Machine-learning estimates, not calculations

{"formula": "monoclinic HfO2", "case": "interstitial Pd, q = +1", "xc": "ML-estimated HSE06", "migration barrier [eV]": 2.77}
{"formula": "diamond", "case": "interstitially diffusing Sb, q = -1", "xc": "estimated r2SCAN", "migration energy [eV]": 5.82}
{"formula": "rock-salt MgO", "case": "Cl_i in charge state +3", "xc": "surrogate HSE06", "migration barrier [eV]": 1.5}
{"formula": "Al2O3", "sg": "R-3c", "case": "Na substituting Al and migrating via a Al vacancy with charge -5, corundum", "xc": "ML-r2SCAN", "long-range migration barrier [eV]": 2.49}
{"formula": "SiC", "case": "vacancy-mediated Ta_C (V_C partner), q = -1, 3C", "xc": "ML-predicted HSE06", "migration barrier [eV]": 5.5}
{"formula": "HfSiO4", "sg": "I41/amd", "case": "Ge(i) in charge state +2, zircon-type", "xc": "surrogate r2SCAN", "diffusion barrier [eV]": 0.82}